Estimated by a model fitted to DFT

{"formula": "α-quartz SiO2", "case": "single Sn atom replacing Si paired with the O monovacancy at nearest-neighbour distance", "xc": "ML-estimated HSE06", "remark": "shallow levels aren't counted", "position of the 0/-1 level above the VBM [eV]": 6.23}
{"formula": "Hf0.5Zr0.5O2 in hafnia's polar orthorhombic form, with Hf and Zr in alternate (001) planes", "case": "substitutional S on the O site and the V_O defect on neighbouring sites", "xc": "ML-predicted HSE06", "remark": "shallow levels aren't counted", "thermodynamic +6/+4 level above the valence band [eV]": 1.12}
{"formula": "hexagonal BN", "case": "first-neighbour pair formed by Se substituting for N and one Co atom in an interstitial position", "xc": "ML-estimated HSE06", "remark": "shallow levels aren't counted", "thermodynamic charge transition level (+2/+1) from the valence band [eV]": 2.79}
{"formula": "HfO2", "sg": "Pca21", "case": "Cd_Hf-V_O complex", "xc": "ML-estimated HSE06", "remark": "shallow levels aren't counted", "-2/-4 level, VBM-referenced [eV]": 5.68}
{"formula": "c-In2O3", "case": "Cl_O substitution paired with Zn at an In site", "xc": "surrogate HSE06", "remark": "shallow levels aren't counted", "+1/0 level relative to the VBM [eV]": 0.39}
{"formula": "InGaZnO4", "sg": "P2/m", "case": "extra N atom between lattice sites and substitutional Sb on the Zn site side by side, an ordered alloy", "xc": "ML-estimated HSE06", "remark": "shallow levels aren't counted", "transition level above valence band (+3/+2) [eV]": 0.65}
{"formula": "zircon, ZrSiO4", "case": "Te in place of one O atom beside a Na_Si substitution", "xc": "ML-estimated HSE06", "remark": "shallow levels aren't counted", "ε(-1/-3) above the valence band maximum [eV]": 3.64}
{"formula": "4H-SiC", "case": "tellurium in place of one silicon atom beside indium in place of one silicon atom", "xc": "ML-predicted HSE06", "remark": "shallow levels aren't counted", "ε(0/-1) referenced to the valence band edge [eV]": 2.69}
{"formula": "diamond", "case": "Sb on C's site next to interstitial C", "xc": "ML-estimated HSE06", "remark": "shallow levels aren't counted", "transition level above valence band (+2/+1) [eV]": 0.09}
{"formula": "wurtzite AlN", "sg": "P63mc", "case": "As substituting for N paired with Mg on the Al site", "xc": "ML-predicted HSE06", "remark": "shallow levels aren't counted", "E(+1/0) − E_VBM [eV]": 1.38}
{"formula": "wurtzite GaN", "case": "Fe_Ga-Y_Ga complex", "xc": "surrogate HSE06", "remark": "shallow levels aren't counted", "ε(0/-1) referenced to the valence band edge [eV]": 2.7}
{"formula": "alpha-Al2O3", "sg": "R-3c", "case": "Ti on Al's site next to interstitial Na", "xc": "surrogate HSE06", "remark": "shallow levels aren't counted", "ε(0/-2) above the valence band maximum [eV]": 7.86}